K(NH3)2NH2 (space group C2221)
functional: ML-DFT-HSE06
predicted band gap: 3.8 eV